Estimates, from a fitted model

# ML-estimated mean atomic volume [Å³]
Br4 Ce10 Tl5 [I4/mcm] 30
Hg1 O7 P2 Tl2 16.2
F4 Ga1 H4 I3 N2 18.3
TlSb3.62Bi0.38F13 [I4/m] 16.9
Bi1 Cs1 Li2 S3 25
Ni1 O2 Pd1 [R-3m] 10.6
Br5 Pd2 Rb1 30
Cs2 H2 O14 S1 Se3 16.2
Ca1 F7 Ga1 Sr1 13.5
Ba4 C2 Fe1 Hg1 O10 15.2
Cl3 K1 V1 25
NaAl0.98Ga0.02Ge 22
Al1 O8 Si1 V1 Y4 13.3
Ag3 S3 Sc1 19.6
B6 Cu1 H6 N4 9.5
Al5 H4 N1 12.0
CdIn2 24
Eu1 Pt1 Sn3 25
Cs0.8Rb0.2H 31
KCu2Si 22
Cs2NaOs7 22
Ba1 Ni1 O7 P2 12.8
TbC3O5Br9H2 24
In1 Nd1 O4 Sr1 14.6
Cr1 K1 O6 Si2 11.9
Al1 Cs3 Se3 39
Ag3 Cs1 La2 Se5 [Cmcm] 28
Cu2 O13 Se2 Sr2 V2 [C2/c] 13.9
I6 Li1 Mn6 O8 Se4 23
KCdSbS3 27
C3 Co4 Ga4 Y3 14.3
Cu1 Sr1 Zn2 22